Task: estimate the ML-r2SCAN result for Hf2CrAu (space group P4/mmm, no. 123).
Answer: elastic constant (C33) 192 GPa

Q: What does ML-r2SCAN+rVV10 give for GeBr2 (space group P1, no. 1)?
A: The predicted least direct gap with spin-orbit coupling is 2.69 eV.